## BBi (C2/m), Bi and B on each other's sites, charge: 0
ML-r2SCAN meta-GGA results
antisite pair formation energy (nearby sites): 4.03 eV

## V2O3(OH)3 (P-1)
ML-r²SCAN+U results
hole effective mass mp*: 7.7 m_e

## Sc16Ga3FeSi7 (Pnma)
ML-DFT (PBEsol) results
modulus of rigidity (G): 54 GPa

## Y10Ga2Sn3Se5 (C2/m)
ML-DFT (PBEsol) results
bulk modulus K: 68 GPa

## Pr3Nb2Ga8Au5 (Pmn21)
ML-HSE06 hybrid DFT results
remark: 4f levels left out
estimated band-gap energy: 0.00 eV

## glassy SnO2–In2O3–Sc2O3 (79.5 mol% SnO2, 16.9 mol% In2O3, 3.6 mol% Sc2O3)
ML-r²SCAN+rVV10 results
remark: a learned potential made the glass
elastic modulus: 124 GPa

## C12H13NO4S (P-1)
ML-r²SCAN+rVV10 results
electron effective mass m*: 7.2 m_e

## CuVO3 (R-3), Nb atom occupying a vanadium lattice site
an ML model of the study of a defect (r²SCAN, against HSE06's band edges) results
remark: further charges may be stable
formation energy of the defect with the Fermi level at mid-gap, under growth conditions that favour it: 1.10 eV